Compound	Symmetry	System	Method	Remark	Result
Sc₂Se₂O	I4₁md, No. 109	-	ML-DFT-HSE06	-	high-frequency dielectric constant ε∞ 7.00
cerium tetrabromide (CeBr₄)	C2/m, No. 12	-	ML-r²SCAN+rVV10	-	CBM effective mass 43 m_0
SrHg(100) (Pm-3m) on a Te₂O₅(001) (P2₁) substrate	-	-	ML-r²SCAN+rVV10	this method failed a lab check	W_sep 3.12 J/m^2
Rh₂Pt₂O₇	Fd-3m, No. 227	-	ML-DFT-r2SCAN	-	static relative permittivity 13.7
Sr₅Nb₂O₁₀	C222₁, No. 20	one strontium and one niobium atom with their lattice sites swapped, charge: 0	ML-DFT-r2SCAN	-	site-exchange energy for two neighboring atoms 2.65 eV
monolayer PtTe₂ supported on 1T-TaS₂	-	-	ML-r²SCAN+rVV10	-	unrelaxed work of adhesion 0.32 J/m^2
Hf₃Zr₃InBi₂	P-62m, No. 189	-	ML-DFT-r2SCAN	-	modulus of rigidity 51 GPa
C2/m Sc2Si2O7(010) on P63/mmc BN(0001)	-	-	ML-r²SCAN+rVV10 with HSE06 band edges	-	VBO (Sc₂Si₂O₇ relative to BN) -0.26 eV
amorphous Cu87Al9Ta4 oxynitride with 42% N	-	-	ML-r²SCAN+rVV10	a learned potential made the glass	energy of formation from the elements -0.71 eV atom⁻¹
CeCAl₂	Cmcm, No. 63	-	ML-DFT-r2SCAN	-	plasma energy ħω_p 2.14 eV
Sr₂HfSiO₆	Fm-3m, No. 225	-	ML-DFT-r2SCAN	-	compression modulus 201 GPa
monolayer WSSe (S side down) supported on Ti₂CCl₂	-	-	ML-r²SCAN+rVV10	-	unrelaxed work of adhesion 0.29 J/m^2
RbSrCaGeO4F	Fmmm	(010) surface	ML-DFT-r2SCAN	-	ionization potential (IP) 4.35 eV
Ca(001)/AlF₃(10−10)	-	-	ML-r²SCAN+rVV10 with HSE06 band edges	-	electron Schottky barrier 2.27 eV
CaLaCuS3	P-1	-	ML-DFT-r2SCAN	-	compression modulus 60 GPa
Y₄OsBi₃	P2/c, No. 13	(1 0 -1) facet	ML-r²SCAN+rVV10	-	WF 3.92 eV
a-HfSiO₄/OsTi interface, interfacial oxygen 4.5 nm⁻²	-	-	ML-DFT-r2SCAN	a learned potential made the glass	unrelaxed W_sep 2.45 J/m^2
La₄PtAu	P2₁/m, No. 11	-	ML-DFT-PBEsol	-	E_form -0.65 eV atom⁻¹
Ag(111)/α-cristobalite-type SiO₂(111)	-	-	ML-r²SCAN+rVV10 with HSE06 band edges	-	electron Schottky barrier 4.79 eV
amorphous La35Ta35Si30 oxide	-	-	an ML model of a learned potential	-	density (d) 5.76 g cm⁻³
Hf(0001)/SrF₂(110)	-	-	ML-r²SCAN+rVV10 with HSE06 band edges	-	electron Schottky barrier 2.34 eV
AcGaZrO₅	P3, No. 143	-	ML-DFT-r2SCAN	-	hole mass 2.79 m_0
monolayer α-In2Se3 (tetrahedral In down) on Pd(111)	-	-	ML-r²SCAN+rVV10	-	unrelaxed work of adhesion 1.19 J/m^2
Th2Ir6Ru	Fm-3m	(211) surface	ML-DFT-r2SCAN	-	WF 4.05 eV